This document contains no calculations or measurements, only machine-learned estimates of what each named method would give. Some random noise has been added.

Note on a pair of adjacent defects in GaN comprising one Bi atom in place of a host Ga atom and the O-on-N substitution: neutral-pair binding energy with ML-predicted HSE06 is about 1.9 eV.
As for substitutional Cd on the Ca site as a nearest neighbour of Li on the Ca sublattice in CaF2 (Fm-3m), the pair binding strength (energy by which the neutral pair lies below its separate neutral constituents) with ML-predicted HSE06 comes out at 1.12 eV.
[ML-predicted HSE06] The pair binding energy (neutral charge states, negative if unbound) for an empty O lattice site immediately neighbouring Ta substituting for N in Si2N2O is 0.8 eV.
We consider the N_i defect as a nearest neighbour of an interstitial N atom in Hf0.5Zr0.5O2 in hafnia's polar orthorhombic form, with Hf and Zr in alternate (001) planes, for which the ML-predicted HSE06 pair binding energy (neutral charge states, negative if unbound) is 2.9 eV.
The table lists the ML-predicted HSE06 pair binding energy for the Fe-on-W substitution paired with B substituting for W at nearest-neighbour distance in monolayer WSe2 (remark: all defects neutral) as about 1.4 eV.
In the case of C on the Se sublattice next to the Fe adatom in monolayer MoSe2, the neutral binding energy (referenced to the two isolated neutral defects, positive if pairing is favoured) from ML-predicted HSE06 is 1.98 eV.
For reference, the ML-predicted HSE06 binding energy (cost of moving the two defects far apart, all species neutral) for substitutional W on the Si site with an extra Ni atom between lattice sites as its nearest neighbour in orthorhombic Si2N2O is about 5.5 eV.
Within ML-predicted HSE06, the pair stabilization energy (energy saved by combining two neutral defects into a neutral complex) for the first-neighbour pair formed by substitutional Se on the Mo site and an adsorbed Pd atom in monolayer MoTe2 comes to 2.1 eV.
What does ML-predicted HSE06 give for the neutral binding energy (referenced to the two isolated neutral defects, positive if pairing is favoured) of Ru occupying one Hf site next to the Li interstitial in HfO2 (P21/c)? 5.26 eV.
For one Na atom in an interstitial position in the first coordination shell of an extra F atom between lattice sites in C (Fd-3m), we find the ML-predicted HSE06 pair stabilization energy (energy saved by combining two neutral defects into a neutral complex) to be about 5.3 eV.
Result for a defect pair in SnO with Ti at an interstitial site next to Al at an interstitial site, ML-predicted HSE06 level, pair dissociation energy (energy needed to split the neutral pair into isolated neutral defects): -0.38 eV.
At the ML-predicted HSE06 level, the pair binding energy (neutral charge states, negative if unbound) for a defect pair in bulk hexagonal BN with Hf at an interstitial site next to Sc occupying one B site is 2.67 eV.
